Estimated by a model fitted to DFT

rhombohedral Pt3Te4(0001) grown on matlockite-type PbBrF(001) / surrogate r2SCAN+rVV10 (remark: this method failed a lab check: work of separation) / interfacial work of separation: 0.24 J/m^2
CsCl-type TiRe(111) grown on cubic NaF(100) / surrogate r2SCAN+rVV10 (remark: this method failed a lab check: work of separation) / interfacial work of separation: 0.7 J/m^2
Co(0001)–MoO2(100) interface / surrogate r2SCAN+rVV10 (remark: this method has passed no lab check, and failed one on pairs that react) / interfacial work of separation: 2.09 J/m^2
P63/mmc Ti2InN(10-10) on I4/m CsAgO(110) / surrogate r2SCAN+rVV10 (remark: this method failed a lab check: work of separation) / interfacial work of separation: 0.9 J/m^2
orthorhombic Bi2MoO6(120) grown on tetragonal Ba4Sb2O(101) / surrogate r2SCAN+rVV10 / interfacial work of separation: 1.41 J/m^2
hexagonal TiB2(0001) grown on matlockite-type CaHBr(001) / surrogate r2SCAN+rVV10 (remark: this method failed a lab check: work of separation) / interfacial work of separation: 0.6 J/m^2
orthorhombic Pd3Te2(021) grown on rhombohedral Ba3Nb2O8(0001) / surrogate r2SCAN+rVV10 (remark: this method failed a lab check: work of separation) / interfacial work of separation: 0.52 J/m^2
Au(111) on Ta2O5(100) (B-type pentoxide structure) / surrogate r2SCAN+rVV10 (remark: this method failed a lab check: a work of adhesion's change between two substrates) / interfacial work of separation: 0.59 J/m^2
P-6m2 MoP(10-10) on I-4 Cu2ZnSnSe4(100) / surrogate r2SCAN+rVV10 (remark: this method failed a lab check: work of separation) / interfacial work of separation: 0.84 J/m^2
P4/nmm BaHfN2(001) on I-42m Cu2CdSiTe4(001) / surrogate r2SCAN+rVV10 / interfacial work of separation: 1.06 J/m^2
hexagonal ScB2(11-20) grown on cubic CaS(100) / surrogate r2SCAN+rVV10 (remark: this method failed a lab check: work of separation) / interfacial work of separation: 0.97 J/m^2
Pm-3m NdB6(111) on R-3 ZnTiO3(0001) / surrogate r2SCAN+rVV10 (remark: this method failed a lab check: work of separation) / interfacial work of separation: 1.22 J/m^2